{"compound": "lanthanum aluminum niobium hafnium oxide glass (Al/(La+Al+Nb+Hf) = 0.26, Nb/(La+Al+Nb+Hf) = 0.18, Hf/(La+Al+Nb+Hf) = 0.13)", "method": "ML-r2SCAN+rVV10", "remark": "a learned potential made the glass", "mass density ρm [g/cm^3]": 5.78}
{"compound": "Ge-S-Si glass (43 at.% S and 6 at.% Si, balance Ge)", "method": "ML-r2SCAN+rVV10", "remark": "a learned potential made the glass", "mass density ρm [g/cm^3]": 3.69}